ML-r²SCAN+rVV10 predicts that amorphous Si46Ba29Zr25 oxide (remark: a learned potential made the glass) has a ρ of 4.12 g/cm³.
ML-DFT-r2SCAN gives Ni₅₇Zr₂₉Si₁₄ glass (remark: a learned potential made the glass) a ρ of 7.55 g/cm³.
ML-r²SCAN+rVV10 gives amorphous B43Ba29Se28 oxide (remark: a learned potential made the glass) a ρ of 4.08 g/cm³.
ML-r²SCAN+rVV10 predicts that (Al₂O₃)₀.₂₇₉(TiO₂)₀.₅₂₉(La₂O₃)₀.₁₉₁ glass (remark: a learned potential made the glass) has a ρ of 4.45 g/cm³.